Predictions of a model fitted to DFT for materials that may not exist (not calculations)

Calculations on SmZnInS4 (I-42m) with ML-DFT (r2SCAN) yield a mean vibrational frequency of 189 cm^-1.

With ML-r²SCAN+rVV10, we obtain for SiC2N6H12Br6 (Pmmm) a Debye temperature from the mean phonon frequency of 1907 K.

With ML-DFT (r2SCAN), we obtain for RbMgGaF6 (Imma) a gap to the next-higher conduction band of 2.96 eV.

Calculations on a (110) slab of Cr3MoO7 (C222_1) (from the bulk band edges) with ML-r²SCAN+U yield an electron affinity χ of 4.97 eV.

With ML-r²SCAN shifted to the HSE06 gap, we obtain for Nb2Pd3Se8 (Pbam) an estimated blueshift of the absorption onset from the bandgap of 0.171 eV.

With ML-r²SCAN+U, we obtain for Na2BaNiCl6 (Fm-3m) an energy of the next same-spin conduction band above the lowest conduction band of 0.04 eV.

With ML-DFT (r2SCAN), we obtain for SrIrPb2 (Cmcm) an Im ε_inter at ħω = 0.75 eV of 33.1.

With ML-r²SCAN with spin–orbit coupling, we obtain for N10H20Br3NbO2 (P-1) a r2SCAN gap with SOC of 2.69 eV.

Calculations on Cu2IrZn (P2_1/m) with ML-DFT (r2SCAN) yield an abs. cross section per particle volume (small sphere in water, 700–1350 nm) of 4.68 μm²/μm³.

With ML-DFT (r2SCAN), we obtain for Ba5Zr5Al4Pd2 (Immm) an elastic constant C13 of 22 GPa.

With ML-r²SCAN+rVV10, we obtain for Sr7Li16CaSn8Se32 (P2_1) a Young's modulus of elasticity of 40.6 GPa.

With ML-DFT (r2SCAN), we obtain for Er4Sb3Te4Ru3Se4O38 (Pmm2) an average sound speed v_avg of 3.02 km s⁻¹.